| crystal | symmetry | functional | remark | result |
|---|---|---|---|---|
| cubic Rh₂TaGe | Fm3̄m | ML-r²SCAN | - | shear modulus 23.3 GPa |
| CdS(0001)/Ti₃Sb interface | - | ML-r2SCAN with HSE06 band edges | this method failed a lab check | electron barrier -0.30 eV |